Estimates, from a fitted model

For each compound: ML-estimated band gap E_g [eV]; ML-estimated θ_D [kelvin]; ML-estimated volume per atom V₀ [Å³]; ML-estimated formation enthalpy [eV/atom]
TbSBr2F11: 3.89 170 17.1 -2.12
CdBaGeO4: 3.87 310 15.9 -2.25
Bi1.98Er0.02O3 [Ia-3, cubic]: 2.96 230 16.7 -1.24
Rb0.99Cs0.01TmSe2: 3.17 220 30 -1.96
ordered LiSe0.5S1.5: 2.21 300 19.2 -0.76
Cd0.08Ba0.92Ga2SiS6: 3.70 280 23 -1.27
InGa0.99Al0.01S3: 2.78 250 23 -0.88
Sr2O7Br6: 3.64 200 21 -1.07
Cs3Nb3HgTe3O19: 3.09 310 16.0 -1.95
Na6PSe5Cl: 2.69 210 25 -1.17
B0.7C0.3N: 4.89 720 10.4 -0.73
BiFeSr2S5: 1.01 240 25 -1.33
NdCl2.5F0.5: 6.10 240 24 -2.98
Na0.25Li0.75Al0.3Co0.5Ni0.2O2 [R-3m, rhombohedral]: 2.18 620 8.7 -2.07